Machine-learning estimates, not calculations

## 2H-WSe2, Ga on W's site next to Sn on W's site
ML-predicted HSE06 results
fixed-charge binding energy for Ga_W(0) + Sn_W(0) → Ga_W–Sn_W(0): 0.35 eV

## diamond-cubic Ge, Bi_Ge-Co_Ge complex
ML-estimated HSE06 results
pair binding energy for a Fermi level at the valence band's top: 0.26 eV

## rutile SnO2, C substituting for Sn next to an interstitial N atom
ML-HSE06 results
binding energy, neutral complex from neutral partners: 1.79 eV

## monoclinic HfO2, vacant O site next to the Li interstitial
ML-HSE06 results
fixed-charge binding energy for v_O(-1) + Li_i(0) → v_O–Li_i(-1): 1.51 eV

## SiGe, ordered as zinc blende (the real alloy is random), nearest-neighbour pair of the S_Ge substitutional defect and B substituting for Si
surrogate HSE06 results
binding energy of the +1 complex: 0.82 eV

## 4H-SiC, Al-on-Si substitution directly beside interstitial Co
estimated HSE06 results
binding energy associated with Al_Si(-1) + Co_i(0) → Al_Si–Co_i(-1): 0.3 eV

## wurtzite GaN (P63mc), Mo at a site normally held by Ga with F occupying one N site as its nearest neighbour
ML-estimated HSE06 results
charge-conserving binding energy for F_N(+2) + Mo_Ga(0) → F_N–Mo_Ga(+2): 0.48 eV

## sinoite (Si2N2O), complex of substitutional F on the O site and the As_N substitutional defect at nearest-neighbour separation
ML-predicted HSE06 results
binding energy (positive if they attract) (between neutral defects): 0.53 eV

## wurtzite BeO (P63mc), substitutional Ga on the O site directly beside the S-on-O substitution
ML-predicted HSE06 results
Fermi-level-dependent binding energy at mid-gap: 0.97 eV

## diamond (C), substitutional B on the C sublattice next to Sb at a C site
ML-estimated HSE06 results
binding energy of the pair in charge state 0: 0.92 eV

## cubic Sc2O3 (Ia-3), As in place of one O atom paired with Na substituting for Sc
surrogate HSE06 results
pair binding energy for a Fermi level at the conduction band's bottom: -0.48 eV

## InGaZnO4 (P2/m), Y atom occupying an In site beside Ti replacing a Ga atom, an ordered alloy
estimated HSE06 results
binding energy (positive if they attract) (Ti_Ga(+1) + Y_In(0) → Ti_Ga–Y_In(+1)): 0.1 eV

## zinc-blende GaP, nearest-neighbor pair of selenium at a phosphorus site and bromine in place of one phosphorus atom
ML-HSE06 results
binding energy for Br_P(+1) + Se_P(+1) → Br_P–Se_P(+2): -0.3 eV

## rutile TiO2, C on Ti's site next to N on O's site
ML-HSE06 results
reaction energy gain for C_Ti(0) + N_O(+3) → C_Ti–N_O(+3): 2.22 eV

## rock-salt MgO, complex of substitutional Sc on the Mg sublattice and a Se_O substitution
ML-HSE06 results
stabilization energy of the pair in Sc_Mg(+1) + Se_O(+2) → Sc_Mg–Se_O(+3): -0.87 eV

## HfZrO4 (Pc), interstitial N beside substitutional Ca on the Hf sublattice, an ordered alloy
estimated HSE06 results
pair binding energy at total charge +1: 1.71 eV

## bixbyite Y2O3, Ge replacing an Y atom next to Te substituting for O
ML-estimated HSE06 results
binding energy associated with Ge_Y(+1) + Te_O(+2) → Ge_Y–Te_O(+3): 1.16 eV

## monoclinic ZrO2, Ta substituting for Zr next to substitutional Al on the Zr site
ML-estimated HSE06 results
pair binding energy at total charge +2: 0 eV

## α-Al2O3, S on O's site next to interstitial O
ML-HSE06 results
association energy for S_O(+2) + O_i(+1) → S_O–O_i(+3): 1.96 eV

## zinc-blende GaAs (F-43m), Be on Ga's site next to P on As's site
ML-HSE06 results
binding energy evaluated at the conduction band's bottom: -0.01 eV

## zircon-type ZrSiO4, Ag on Si's site next to a vacancy of Si
ML-HSE06 results
binding energy (positive if they attract) (Ag_Si(-2) + v_Si(-1) → Ag_Si–v_Si(-3)): 0.77 eV

## rutile GeO2 (P42/mnm), nearest-neighbor pair of titanium on the germanium site and arsenic replacing a germanium atom
ML-estimated HSE06 results
pair binding energy (As_Ge(-1) + Ti_Ge(0) → As_Ge–Ti_Ge(-1)): 0.19 eV

## h-BN (P63/mmc), La_B-Ni_B complex
surrogate HSE06 results
complex binding energy, La_B(0) + Ni_B(-2) → La_B–Ni_B(-2): 1.01 eV

## cuprite Cu2O, nearest-neighbour pair of one Na atom in an interstitial position and the Cd_Cu substitutional defect
ML-HSE06 results
neutral-state association energy: 0.85 eV